Compound; Space group; Case; Functional; Remark; Result
(133) Co3Rb2Se4 surface; Fmmm; -; ML-r2SCAN+rVV10; -; specific surface energy 0.40 J/m2
Mg5GaZn6; Cmmm; -; ML-DFT (r2SCAN); -; free-carrier plasma frequency 8.22 eV
Ta2Ga2Te5Mo3; Pnma; (110) surface; ML-DFT (r2SCAN); -; WF 4.51 eV
1L-MoTe2 in contact with NiAl (110); -; -; ML-r2SCAN+rVV10; -; unrelaxed W_sep 0.78 J/m2
SnAs2S6; P-31m; point defect V_S^{0}, S-rich conditions; ML-DFT (r2SCAN); -; formation enthalpy 0.78 eV
Pt5Re2Co5Fe3Ta5; Pmmm; -; ML-DFT (r2SCAN); -; incompressibility 246 GPa
Zn(0001) on RuO2(110) (rutile structure); -; -; ML-r2SCAN+rVV10; this method failed a lab check; separation work 1.66 J/m2
Fe4SrCsP4; P4/mmm; -; ML-DFT (r2SCAN); -; predicted VBM–CBM gap 0.00 eV